# Machine-learning estimates for possibly hypothetical materials (not simulated directly)

Calculations on HfY4 in Cmmm with ML-r2SCAN yield a cohesion energy of 4.5 eV per atom.
With ML-r2SCAN, we obtain for Hf3Ta2Ga2Ni8Mo5 in P4/mmm a cohesion energy of 5.6 eV per atom.
With ML-r2SCAN, we obtain for Pt5SiSb in P4/mmm a cohesion energy of 5.6 eV per atom.
With ML-r²SCAN+rVV10, we obtain for C8H18N2S in P-1 a cohesion energy of 4.1 eV per atom.
With ML-r2SCAN, we obtain for intermetallic Cr5Ag6Sn in Immm a cohesion energy of 3.0 eV per atom.
With ML-r²SCAN+rVV10, we obtain for zirconium silver antimonide (Zr6AgSb5) in C2/m a cohesion energy of 5.1 eV per atom.
Calculations on SiSe in C2/m with ML-r²SCAN+rVV10 yield a cohesion energy of 4.0 eV per atom.
With ML-r2SCAN, we obtain for intermetallic HfCoGa2 in I4mm a cohesion energy of 4.6 eV per atom.